ML estimates for materials that may not exist (not simulated directly):

We ran an ML model of the study of adsorption in HSE06 (starting from r²SCAN's structures) on the (111) surface of Mg1 Mo1 O6 Te1 [P2_12_12] and found that its HSE06 adsorption energy of H is -0.18 eV.
When the (01-12) surface of Ca1 Hf1 Se3 [R-3] is calculated with ML-r²SCAN+rVV10, the E_surf is 0.59 J/m².
When Si3 Sr1 W5 [P4mm] is calculated with ML-DFT-r2SCAN, the bulk modulus B is 144 GPa.
When 1L MoS2 supported on In(101) is calculated with ML-r²SCAN+rVV10, the unrelaxed work of separation W_sep is 0.46 J/m².
When LaGaO3/Ba0.5Ca0.5Hf0.75Ge0.25O3 on SrTiO3(001) is calculated with an ML model of a dielectric-dependent hybrid + SOC (remark: this method failed a lab check), the electron barrier from LaGaO3 into Ba0.5Ca0.5Hf0.75Ge0.25O3 is 0.21 eV.
We ran ML-DFT-r2SCAN on melt-quenched amorphous (La2O3)0.338(HfO2)0.561(Ta2O5)0.101 (remark: a learned potential made the glass) and found that its ε(0) is 22.0.
We ran ML-DFT-r2SCAN on the (100) surface of Sr2Ca3P4 [P21/c] and found that its VBM depth below vacuum is 4.04 eV.
We ran ML-r²SCAN+rVV10 with HSE06 band edges on Ag(111)/InTaO4(010) (wolframite type) and found that its electron injection barrier is 2.22 eV.
When Cs1 Np1 O6 Pu1 [C2/m] is calculated with ML-DFT-HSE06, the optical dielectric constant is 4.10.
When Al24 Ge4 O48 Sn1 Tc1 [C2] is calculated with ML-r²SCANh, the ΔEf is -2.97 eV atom⁻¹.
When WNiTc2 [Fm-3m] is calculated with ML-DFT-r2SCAN, the modulus of rigidity is 106 GPa.
When CdSe/MgSe on In0.0625Ga0.9375As(110) is calculated with ML-HSE06 + SOC (remark: this method failed a lab check), the electron barrier from CdSe into MgSe is 1.19 eV.
When NiGa/Ga2AsP(001) is calculated with ML-DFT-r2SCAN, the energy per unit interface area is 1.00 J/m².
When RuAl(110) on SiO2(001) (α-cristobalite structure) is calculated with ML-r²SCAN+rVV10 (remark: this method failed a lab check), the W_sep is 2.06 J/m².
When Pb(111) on LiYF4(101) (scheelite structure) is calculated with ML-r²SCAN+rVV10 (remark: this method failed a lab check), the W_sep is 0.27 J/m².
When HfNbMo [Imma] is calculated with ML-r²SCAN, from the Fermi surface, the mean free-carrier plasma frequency ωpl is 4.62 eV.
We ran ML-DFT-HSE06 on F32 H16 N16 O48 Xe15 Zr1 [Cm] and found that its predicted band gap Eg is 3.26 eV.
When 1L BiOBr supported on Pb(110) is calculated with ML-r²SCAN+rVV10 with HSE06 band edges (remark: this method failed a lab check), the electron injection barrier is -0.46 eV.
When Al4 Ga1 La5 [P4/mmm] is calculated with ML-DFT-r2SCAN, the modulus of rigidity is 29.0 GPa.
When Hf_{Bi} in Bi1 S2 [C2/m] is calculated with an ML model of the study of a defect (r²SCAN+rVV10, against HSE06's band edges) (remark: further charges may be stable), the formation energy of the defect with the Fermi level at mid-gap, under growth conditions that favour it is 1.36 eV.
We ran ML-r²SCAN with hybrid band edges on a-Dy0.6In0.4O1.5 on a GaN substrate (remark: a learned potential made the glass; this method failed a lab check; 4f levels left out) and found that its electron barrier from GaN into Dy0.6In0.4O1.5 is -0.27 eV.
When Li_{Mg} in As2 Ba1 Mg2 [P-3m1] is calculated with ML-r²SCAN+rVV10 with HSE06 band edges (remark: further charges may be stable), the acceptor ionization energy (0/−) is 0.08 eV.
When Al0.6875Ga0.3125As/Ge on GaP(110) is calculated with ML-HSE06 + SOC (remark: this method failed a lab check), the hole barrier from Al0.6875Ga0.3125As into Ge is -1.05 eV.
We ran ML-DFT-r2SCAN on the (100) surface of Ag1 Ga1 Se2 [I4/mcm] and found that its VBM depth below vacuum is 5.73 eV.